formula	theory	remark	hole barrier from the first layer into the second [eV]
β-(In0.125Ga0.875)2O3/β-(Al0.375Ga0.625)2O3 interface on a (010) β-AlGaO3 substrate	an ML model of a dielectric-dependent hybrid + spin-orbit coupling	this method failed a lab check	0.00
PbZr0.75Sn0.25O3/CaHfO3 on KNbO3(001)	an ML model of a dielectric-dependent hybrid + spin-orbit coupling	this method failed a lab check	1.01
SrHfO3/PbHf0.5Ti0.5O3 interface on a (001) LaGaO3 substrate	an ML model of a dielectric-dependent hybrid + spin-orbit coupling	this method failed a lab check	-1.39
β-AlIn0.25Ga0.75O3/β-(Al0.75In0.25)2O3 interface on a (001) β-Al1.25In0.5Ga0.25O3 substrate	an ML model of a dielectric-dependent hybrid + spin-orbit coupling	this method failed a lab check	0.16